Neural-network predictions.

At the ML-r2SCAN+rVV10 level, amorphous Si0.89Y0.06Al0.05O1.367N0.385 (remark: a learned potential made the glass) shows a modulus of elasticity of 103 GPa.

At the ML-r2SCAN+rVV10 level, amorphous Hf67Zr17Al8B8 oxynitride with 6% N (remark: a learned potential made the glass) shows a modulus of elasticity of 146 GPa.

According to ML-r2SCAN+rVV10, amorphous B33N57H10 (at.%, ρ = 2.849 g/cm³) (remark: a learned potential made the glass) has a modulus of elasticity of 393 GPa.

According to ML-r2SCAN+rVV10, amorphous (Al2O3)0.25(BaO)0.4(ZrO2)0.35 (remark: a learned potential made the glass) has a modulus of elasticity of 76 GPa.

At the ML-r2SCAN+rVV10 level, a-Si-Al-B-Ti-O (cation ratio Si:Al:B:Ti = 59:15:14:12) (remark: a learned potential made the glass) shows a modulus of elasticity of 62 GPa.

According to ML-r2SCAN+rVV10, amorphous (Ta2O5)0.266(ZrO2)0.532(SiO2)0.114(SrO)0.089 (remark: a learned potential made the glass) has a modulus of elasticity of 101 GPa.

At the ML-r2SCAN+rVV10 level, amorphous (HfO2)0.471(ZrO2)0.299(SiO2)0.16(Ta2O5)0.07 (remark: a learned potential made the glass) shows a modulus of elasticity of 122 GPa.

At the ML-r2SCAN+rVV10 level, amorphous Si64N36 (at.%, ρ = 2.342 g/cm³) (remark: a learned potential made the glass) shows a modulus of elasticity of 142 GPa.

According to ML-r2SCAN+rVV10, amorphous Ge43Si57 (remark: a learned potential made the glass) has a modulus of elasticity of 95 GPa.

According to ML-r2SCAN+rVV10, amorphous Hf69Y24Zr7 oxide (remark: a learned potential made the glass) has a modulus of elasticity of 140 GPa.

According to ML-r2SCAN+rVV10, amorphous W66C24H10 (ρ = 2.139 g/cm³) (remark: a learned potential made the glass) has a modulus of elasticity of 253 GPa.

At the ML-r²SCAN level, amorphous Fe48Co10P42 (remark: a learned potential made the glass; the modulus is about 15% above a fully relaxed glass's) shows a modulus of elasticity of 159 GPa.

At the ML-r2SCAN+rVV10 level, amorphous (SiO2)0.675(Bi2O3)0.325 (remark: a learned potential made the glass) shows a modulus of elasticity of 56 GPa.

At the ML-r²SCAN level, Fe78B6P16 glass (remark: a learned potential made the glass; the modulus is about 15% above a fully relaxed glass's) shows a modulus of elasticity of 151 GPa.

At the ML-r2SCAN+rVV10 level, amorphous Ni70Si30 oxide (remark: a learned potential made the glass) shows a modulus of elasticity of 90 GPa.

At the ML-r2SCAN+rVV10 level, amorphous Cu76H24 (ρ = 2.753 g/cm³) (remark: a learned potential made the glass) shows a modulus of elasticity of 182 GPa.